| formula | functional | valence band offset E_v(film) − E_v(substrate) [eV] |
|---|---|---|
| C2221 Y3TaO7(100) on F-43m GaSb(100) | ML-r²SCAN+rVV10 with HSE06 band edges | -3.81 |